Surrogate-model predictions

{"compound": "Ir(110) (Fm-3m) on a Pd₃Sn(100) (Pm-3m) substrate", "method": "ML-predicted r2SCAN+rVV10", "ideal work of separation (W_sep) [J m⁻²]": 4.11}
{"compound": "Ba₃SnO(110) (Pm-3m) on a ZrMo₂(100) (Fd-3m) substrate", "method": "ML-predicted r2SCAN+rVV10", "ideal work of separation (W_sep) [J m⁻²]": 1.68}
{"compound": "P63/mmc Hf3Al3C5(0001) on P63mc PbI2(0001)", "method": "ML-predicted r2SCAN+rVV10", "remark": "this method failed a lab check: work of separation", "ideal work of separation (W_sep) [J m⁻²]": 0.61}
{"compound": "PdGa(100) (P2₁3) on a Pd₃Sn(100) (Pm-3m) substrate", "method": "ML-predicted r2SCAN+rVV10", "ideal work of separation (W_sep) [J m⁻²]": 3.2}